Properties predicted by machine learning for real and hypothetical materials (not first-principles results).

Q: What does ML-r²SCAN+U give for CaHoCrTcO₆ in P2₁ (remark: 4f moments left out)?
A: The magnetisation is 0.004 T.

Task: estimate the ML-r²SCAN+rVV10 result for RbCuInCl₆ in C2.
Answer: cohesive energy 3.13 eV/atom

Q: What does ML-r²SCAN+U give for MgCo₂O₃ in C2/c?
A: The magnetisation is 0.001 T.

Q: What does ML-r²SCAN give for Mg3Al32Ni12AgGe4 in I4/mmm?
A: The states at the Fermi level is 0.271 per eV per atom.

Task: estimate the ML-r²SCAN shifted to the HSE06 gap result for TlO4Cl4F in Pbca.
Answer: refractive index at 589 nm 1.92

Q: What does ML-r²SCAN+U+rVV10 give for Cu₂Si₂O₅ in I422?
A: The estimated least direct gap is 2.49 eV.

Task: estimate the ML-r²SCAN result for Ca2Rh4AuSn3 in P-4m2.
Answer: formation energy with spin-orbit coupling -0.57 eV/atom

Q: What does ML-r²SCAN give for CaPd₂Ga₂ in P4/nmm?
A: The least unscreened plasma energy over polarisations is 3.83 eV.